# Neural-network predictions for known or invented materials (not first-principles results)

[ML-r²SCAN] BaC2O2N2 [R3c]: phonon cutoff frequency = 1616 cm⁻¹
[ML-r2SCAN+rVV10 shifted to the HSE06 gap] InCrS3 [Cmc21]: optical anisotropy Δn (589 nm) = 0.32
[ML-r2SCAN+rVV10] Sr5OSe4 [I4]: mass density = 4.56 g/cc
[ML-r²SCAN] CoInAl2 [Cmcm]: unscreened Drude plasma energy = 3.72 eV
[ML-r2SCAN+rVV10] Ca2Si4NiMo3 [P21/m]: absorptive part ε2 of the interband dielectric function averaged from 800 to 2500 nm = 30.2
[ML-r²SCAN] SnGeTePd2Rh [R-3m]: E_coh per atom = 4.25 eV/atom
[ML-r²SCAN] Pt5Pd6Zn [P2/m]: wavelength of the reflectance dip = 446 nm
[ML-r²SCAN] BaY4Ni3C9 [P-62m]: E_coh per atom = 6.27 eV/atom
[ML-r²SCAN] Sr2Si7O16 [P42/ncm]: binding energy of the electron polaron = 179 meV
[ML-r2SCAN+rVV10] InGaAs2(100) (P-4m2) [zincblende (110)] on MoTe2(0001) (P63/mmc): dipole-induced potential shift at the interface = 0.11 eV
[ML-r²SCAN] ZrNb12VCoGe [P-4m2]: R(550 nm) = 62.2 %
[ML-r2SCAN+U shifted to the HSE06 gap] CdGaCrO4 [Imma]: Δn (long-wavelength limit) = 0.040